These calculated values have been blurred a little, so none is exact

Formula  Space group  Case  Method  Remark  Result
α-quartz SiO2  -  B substituting for Si next to Mg substituting for Si  approximate HSE06  the host may rearrange around Mg_Si(0)  binding energy of the neutral pair 3.17 eV
4H-SiC  -  O on C's site next to O on C's site  approximate HSE06  -  binding energy (positive if they attract) (O_C(+1) + O_C(+1) → O_C–O_C(+2)) 1.5 eV
wurtzite GaN  P63mc  Fe-on-Ga substitution adjacent to an interstitial Ga atom  approximate HSE06  Fe_Ga–Ga_i(+1) has rearranged away from the named sites  E_B (neutral) 3.99 eV
wurtzite AlN  -  Ga on Al's site next to Li on Al's site  approximate HSE06  -  binding energy in the neutral charge state 0.1 eV
HfZrO4  Pc  Mg on Hf's site next to W on Hf's site, an ordered alloy  approximate HSE06  the host may rearrange around Mg_Hf–W_Hf(+2); the host may rearrange around Mg_Hf(0)  energy released by the reaction Mg_Hf(0) + W_Hf(+2) → Mg_Hf–W_Hf(+2) 0.49 eV
monoclinic ZrO2  -  Mg_Zr-Ti_Zr pair  approximate HSE06  -  reaction energy gain for Mg_Zr(-2) + Ti_Zr(-1) → Mg_Zr–Ti_Zr(-3) -0.37 eV
B4 ZnO  -  interstitial Zn atom next to the Cu-on-Zn substitution  approximate HSE06  Cu_Zn–Zn_i(+2) has rearranged away from the named sites  fixed-charge binding energy (q = +2) 0.82 eV
cubic Y2O3  -  substitutional Zr on the Y site adjacent to Si on the Y sublattice  approximate HSE06  some electrons of Si_Y(-2) may be the host's own  binding energy (positive if they attract) (Fermi level at the conduction band's bottom) 0.25 eV
monoclinic HfO2  P21/c  complex of an extra Cu atom between lattice sites and substitutional Sc on the Hf site at nearest-neighbour separation  approximate HSE06  -  energy lowering upon pairing, Sc_Hf(-1) + Cu_i(-1) → Sc_Hf–Cu_i(-2) 0.27 eV
bulk 2H-MoS2  -  complex of a vacancy left by a missing Mo atom and the Mo vacancy at nearest-neighbour separation  approximate HSE06  v_Mo–v_Mo(-3) may not be converged; v_Mo–v_Mo can rearrange into a lower defect  complex binding energy, v_Mo(-2) + v_Mo(-1) → v_Mo–v_Mo(-3) 2.08 eV
beta-Si3N4  -  nearest-neighbor pair of an O interstitial and C on the Si site  approximate HSE06  C_Si–O_i can rearrange into a lower defect; the host may rearrange around O_i(-2)  binding energy (positive if they attract) (C_Si(0) + O_i(-2) → C_Si–O_i(-2)) 0.99 eV
diamond cubic Si  Fd-3m  Sb_Si substitutional defect as a nearest neighbour of the N interstitial  approximate HSE06  -  binding energy associated with Sb_Si(+1) + N_i(-1) → Sb_Si–N_i(0) 0.89 eV
cubic GaAs  -  B_Ga-Mg_Ga pair  approximate HSE06  -  binding energy evaluated at mid-gap -0.02 eV
diamond (C)  -  Mg on C's site next to a vacancy of C  approximate HSE06  Mg_C–v_C(-3) may not be converged  energy released by the reaction Mg_C(-2) + v_C(-1) → Mg_C–v_C(-3) 6.67 eV
hexagonal La2O3  P-3m1  1NN complex of Al on the La sublattice with the Si-on-La substitution  approximate HSE06  -  energy gain upon Al_La(+1) + Si_La(+1) → Al_La–Si_La(+2) 0.27 eV
periclase (MgO)  -  Ga substituting for Mg in the first coordination shell of the Ti-on-Mg substitution  approximate HSE06  -  stabilization energy of the pair in Ga_Mg(+1) + Ti_Mg(+1) → Ga_Mg–Ti_Mg(+2) -0.16 eV
monoclinic Ga2O3  -  In on the Ga site beside a F_O substitution  approximate HSE06  -  binding energy when E_F lies at the conduction band's bottom -0.18 eV
α-Al2O3  R-3c  Ge_Al-Hf_Al pair  approximate HSE06  -  binding energy for all-neutral constituents 2.74 eV
c-In2O3  -  Hf at an In site paired with a F atom at an interstitial site  approximate HSE06  Hf_In–F_i can rearrange into a lower defect; F_i(+1) can rearrange into a lower defect; F_i can rearrange into a lower defect  binding energy evaluated at the host's own trapped hole's level 0.41 eV